Surrogate-model predictions

Formula; System; Method; Remark; Transition level above valence band (+1/0) [eV]
ZB InP; vanadium in an interstitial position adjacent to a Sn atom occupying an In lattice site; ML-HSE06; shallow levels aren't counted; 1.22